Estimates for ideal, clean interfaces

| formula | method | remark | W_sep [J m⁻²] |
|---|---|---|---|
| Sc(0001) on ZrSi(210) (FeB structure) | ML-predicted r²SCAN+rVV10 | this method has passed no lab check, and failed one on pairs that react | 3.21 |
| FeAl6(100) (Cmcm)/MgB2(10-11) (P6/mmm) | ML-predicted r²SCAN+rVV10 | - | 2.33 |
| Cu2ZnGeS4(110) (I-42m)/GeTe(110) (Fm-3m) | ML-predicted r²SCAN+rVV10 | - | 0.58 |
| CsICl2(01-12) (R-3m)/Zr2N2S(0001) (P6_3/mmc) | ML-predicted r²SCAN+rVV10 | - | 0.3 |